Machine-learning estimates, not calculations

Sc2O3 (Ia-3), Mo migration by the interstitial mechanism, bixbyite, charge +4 by ML-estimated r2SCAN -> migration barrier 2.24 eV
Si, defect pair of the vanadium interstitial and a lattice vacancy by estimated HSE06 -> binding energy (positive if they attract) (v_Si(-1) + vanadium_i(0) → v_Si–vanadium_i(-1)) 3.01 eV